Machine-learning estimates, not calculations

When Pt(110) with a HoS(100) overlayer is calculated with surrogate r2SCAN+rVV10, the work of separation W_sep is 3.1 J/m2.

When BeTe(110) with a Zr5Ge3(10-10) overlayer is calculated with surrogate r2SCAN+rVV10 (remark: this method failed a lab check: work of separation), the work of separation W_sep is 1.9 J/m2.

We ran surrogate r2SCAN+rVV10 on Pt(111) with an AuSn(10-11) overlayer and found that its work of separation W_sep is 2.9 J/m2.

When Y2BiO2(101) with a Ti3Se4(10-10) overlayer is calculated with surrogate r2SCAN+rVV10, the work of separation W_sep is 1.3 J/m2.